Rough figures, taken from calculations and perturbed at random

approximate HSE06 run on Hf0.5Zr0.5O2 in hafnia's polar orthorhombic form, with Hf and Zr in alternate (001) planes, La substituting for Zr and Ti occupying one Hf site on neighbouring sites finished: transition level below conduction band (-1/-2) = 1.89 eV